Neural-network predictions for real and hypothetical materials (not simulated directly)

[ML-DFT (r2SCAN)] Ti6O2C (space group Pnnm): longitudinal wave velocity = 8.34 km/s
[ML-r²SCAN+rVV10] ThTe (space group I41md): longitudinal wave velocity = 3.73 km/s
[ML-DFT (r2SCAN)] Ti3Au2C2 (space group R-3m): longitudinal wave velocity = 5.38 km/s
[ML-DFT (r2SCAN)] CaRuAl3 (space group I4mm): longitudinal wave velocity = 5.73 km/s
[ML-r²SCAN+rVV10] CsSb (space group P212121): longitudinal wave velocity = 2.08 km/s
[ML-r²SCAN+rVV10] La4Pr6Fe2Sn2I9 (space group Pmm2): longitudinal wave velocity = 3.05 km/s
[ML-DFT (r2SCAN)] PrRh2Si2 (space group P4/nmm): longitudinal wave velocity = 5.59 km/s
[ML-DFT (r2SCAN)] Mn2CuGa5 (space group P4/mmm): longitudinal wave velocity = 4.81 km/s
[ML-DFT (r2SCAN)] Y3TeSe (space group P21/m): longitudinal wave velocity = 4.39 km/s
[ML-DFT (r2SCAN)] Y2ScPd3Ga4 (space group P-4m2): longitudinal wave velocity = 4.39 km/s
[ML-DFT (r2SCAN)] AgAu2Al (space group Fm-3m): longitudinal wave velocity = 3.52 km/s
[ML-DFT (r2SCAN)] TiOs3 (space group Fdd2): longitudinal wave velocity = 5.36 km/s